Estimates, from a fitted model

Columns: ML-estimated band gap [electron-volts]; ML-estimated highest zone-centre phonon frequency [wavenumbers]
Mn₃F₄H₁₂S₂O₁₆ is 2.7 3109
Cs₄Pb₀.₇₃Hg₀.₂₇Br₆ is 3.7 142
rhombohedral AgAl₀.₅Ga₀.₅O₂ (R-3m, No. 166) is 2.8 712
Na₂Sc₄Mn₂MoS₁₂ is 1.5 418
RbSr₃BiS₅ is 1.9 284
Cu(SbCS)₂ is 1.1 1233
VNb₆As₃Rh₄O₃₁ is 2.0 924
Sn0.4Mn0.6Bi2Te4 is 0.17 153